Predictions of a model fitted to DFT for materials that may not exist (not calculations)

Within ML-r2SCAN+rVV10 with HSE06 band edges, P-3m1 NiTe2(0001) on I-42d CuAlSe2(110) (remark: this method failed a lab check) is found to have an electron barrier of 1.30 eV.
Within ML-r2SCAN+rVV10 with HSE06 band edges, SrTl (111)/cubic ZnS (110) (remark: this method failed a lab check) is found to have an electron barrier of 1.25 eV.
Within ML-r2SCAN+rVV10 with HSE06 band edges, P4/mmm FePt(100) on P4mm BaTiO3(100) (remark: this method failed a lab check) is found to have an electron barrier of 0.26 eV.
Within ML-r2SCAN+rVV10 with HSE06 band edges, Fm-3m Al(111) on Fm-3m CrN(100) (remark: this method failed a lab check) is found to have an electron barrier of 0.46 eV.
Within ML-r2SCAN+rVV10 with HSE06 band edges, Ag (111)/CaGa2As2 (10-14), coincidence cell 2 (remark: this method failed a lab check) is found to have an electron barrier of 0.80 eV.
Within ML-r2SCAN+rVV10 with HSE06 band edges, Pt (111)/Ca2Pt3O8 (0001) (remark: this method failed a lab check) is found to have an electron barrier of 1.75 eV.
TiAl3 (001)/ZnO (11-20) was studied in ML-r2SCAN+rVV10 with HSE06 band edges (remark: this method failed a lab check), where its electron barrier equals -0.09 eV.
Within ML-r2SCAN+rVV10 with HSE06 band edges, ZrH2 (101)/SiO2 (001) (I-42d) (remark: this method failed a lab check) is found to have an electron barrier of 2.94 eV.
Within ML-r2SCAN+rVV10 with HSE06 band edges, TiN (100)/InAs (100) (remark: this method failed a lab check) is found to have an electron barrier of -0.43 eV.
Within ML-r2SCAN+rVV10 with HSE06 band edges, Sm (0001)/BaAgSb (10-10), coincidence cell 2 (remark: this method failed a lab check; 4f levels left out) is found to have an electron barrier of 0.41 eV.
Within ML-r2SCAN+rVV10 with HSE06 band edges, MoSi2 (101)/Rb2ZnCl4 (001) (remark: this method failed a lab check) is found to have an electron barrier of 2.32 eV.
Within ML-r2SCAN+rVV10 with HSE06 band edges, NbP (101)/MgAl2O4 (111) (remark: this method failed a lab check) is found to have an electron barrier of 3.13 eV.
ScB12 (111)/rhombohedral InSe (0001) was studied in ML-r2SCAN+rVV10 with HSE06 band edges (remark: this method failed a lab check), where its electron barrier equals 0.46 eV.
Ta2C (01-11)/CaSO4 (010) was studied in ML-r2SCAN+rVV10 with HSE06 band edges (remark: this method failed a lab check), where its electron barrier equals 3.15 eV.
R-3m LiPb(11-20) on P31c Si3N4(10-10) was studied in ML-r2SCAN+rVV10 with HSE06 band edges (remark: this method failed a lab check), where its electron barrier equals 3.82 eV.
Pt (111)/Ga4GeO8 (20-1) was studied in ML-r2SCAN+rVV10 with HSE06 band edges (remark: this method failed a lab check), where its electron barrier equals 0.20 eV.